{"compound": "Si₀.₇₅Ge₀.₂₅/Al₀.₉₃₇₅Ga₀.₀₆₂₅P heterojunction on GaAs(001)", "method": "ML-HSE06+SOC", "remark": "this method failed a lab check", "electron barrier from the first layer into the second [eV]": 0.1}
{"compound": "Ti(0001) [P6₃/mmc] contact on KCl(100) [Fm3̄m], coincidence cell 2", "method": "ML-r2SCAN+rVV10 with HSE06 band edges", "remark": "this method failed a lab check", "electron barrier [eV]": 0.9}
{"compound": "niobium magnesium indium zinc oxide glass (Mg/(Nb+Mg+In+Zn) = 0.26, In/(Nb+Mg+In+Zn) = 0.21, Zn/(Nb+Mg+In+Zn) = 0.14)", "method": "ML-r2SCAN+rVV10", "remark": "a learned potential made the glass", "density [g/cm³]": 5.1}
{"compound": "bilayer Bi₂Se₂Te", "method": "ML-r2SCAN+rVV10", "remark": "this method failed a lab check", "work of separation [J/m²]": 0.29}